ML estimates for possibly hypothetical materials:

We ran ML-r2SCAN+rVV10 on Rb2BaSnSe4 in I-42m and found that its heat of formation is -1.40 eV/atom.

We ran ML-DFT-r2SCAN on In6NiGe5Te3 in Imma and found that its heat of formation is -0.13 eV/atom.

We ran ML-DFT-r2SCAN on CaLa3Hf3Pt in R3c and found that its heat of formation is -0.22 eV/atom.

We ran ML-DFT-r2SCAN on Ag3Zn4 in Cmcm and found that its heat of formation is -0.02 eV/atom.

We ran ML-revTPSS on V5Ga3 in P2221 and found that its heat of formation is -0.24 eV/atom.

We ran ML-r2SCAN+rVV10 on AgAlO2 in Fmmm and found that its heat of formation is -2.11 eV/atom.

When Os2IrS6 in P21/c is calculated with ML-r2SCAN+rVV10, the heat of formation is -0.44 eV/atom.

When ZrMnCr11Co5 in P4mm is calculated with ML-DFT-r2SCAN, the heat of formation is 0.08 eV/atom.

When GeMn2B6 in Immm is calculated with ML-DFT-r2SCAN, the heat of formation is -0.06 eV/atom.

When Y5Ta6O18 in Pmmm is calculated with ML-DFT-r2SCAN, the heat of formation is -3.24 eV/atom.

We ran ML-SCAN on V14Se26S in P1 and found that its heat of formation is -0.84 eV/atom.

When CoSiO3 in Pbca is calculated with ML-DFT-HSE06, the heat of formation is -2.32 eV/atom.

When Ca3Pd2In9 in Immm is calculated with ML-DFT-r2SCAN, the heat of formation is -0.52 eV/atom.

When Ag4Hg4Ga3AlTe6Se6 in P1 is calculated with ML-DFT-r2SCAN, the heat of formation is -0.38 eV/atom.

We ran ML-DFT-r2SCAN on TaRuP in P21/m and found that its heat of formation is -0.79 eV/atom.

We ran ML-DFT-r2SCAN on KAuPSeS2 in C2/m and found that its heat of formation is -0.64 eV/atom.